Estimated by a model fitted to DFT

[ML-HSE06] monoclinic ZrO2, W on Zr's site next to interstitial Ni: equilibrium binding energy at the conduction band's bottom = 0.68 eV
[ML-estimated HSE06] β-Si3N4, complex of Ca on the Si site and an In atom occupying a Si site: binding energy evaluated at the conduction band's bottom = -1.21 eV